According to ML-PBEsol, Ca2Rh6Be [Fm-3m] has a modulus of rigidity (G) of 57 GPa.